{"compound": "CdMgTe₂", "space_group": "Pmn2₁", "method": "ML-r2SCAN and r2SCAN+rVV10", "static dielectric constant": 8.7}
{"compound": "Rb3Cr7O12", "space_group": "C2/m", "method": "ML-r2SCAN+U and HSE06", "static dielectric constant": 9.3}